Within ML-DFT (r2SCAN), cobalt diboride (CoB₂) (space group Pmmn) is found to have a largest spin moment within a sphere of 0.4 μB. GdY₂O₄I (space group P4/mmm) was studied in ML-DFT (r2SCAN), where its largest spin moment within a sphere equals 6.9 μB. Within ML-DFT (r2SCAN), VNiP (space group Pnma) is found to have a largest spin moment within a sphere of 1.3 μB. LaCuNb₂O₇Cl (space group P4/mmm) was studied in ML-r2SCAN+U, where its largest spin moment within a sphere equals 0.7 μB. Within ML-DFT (r2SCAN), La₃FeN₄ (space group C2/m) is found to have a largest spin moment within a sphere of 2.5 μB. Within ML-r2SCAN+U, CsFeMoO₄Cl (space group P2₁/m) is found to have a largest spin moment within a sphere of 3.4 μB. Within ML-DFT (r2SCAN), Ca₂NiAg (space group P4/mmm) is found to have a largest spin moment within a sphere of 0.5 μB. Within ML-DFT (r2SCAN), UCr₆As₄ (space group P6̄m2) is found to have a largest spin moment within a sphere of 3.1 μB. Within ML-r2SCAN+U, AsLaCoO₄ (space group P2₁2₁2₁) is found to have a largest spin moment within a sphere of 2.5 μB. Within ML-DFT (r2SCAN), Sr₃Zr₁₂Cr₃S₃O₄₀ (space group P2₁/c) is found to have a largest spin moment within a sphere of 2.4 μB. Cs₂SrMnBr₆ (space group P3̄m1) was studied in ML-r2SCAN+U+rVV10, where its largest spin moment within a sphere equals 4.6 μB. Within ML-DFT (r2SCAN), NbMnIrGa (space group F4̄3m) is found to have a largest spin moment within a sphere of 3.6 μB. Hf₃Fe₄Al₂ (space group C2/m) was studied in ML-DFT (r2SCAN), where its largest spin moment within a sphere equals 2.3 μB. In2Fe3Ag3Sb2O14 (space group C2/m) was studied in ML-r2SCAN+U, where its largest spin moment within a sphere equals 4.0 μB. Mo2Fe3B4 (space group P21/c) was studied in ML-DFT (r2SCAN), where its largest spin moment within a sphere equals 2.2 μB. Within ML-r2SCAN+rVV10, C₄H₂₀MnN₄Te₂ (space group C2/c) is found to have a largest spin moment within a sphere of 4.2 μB.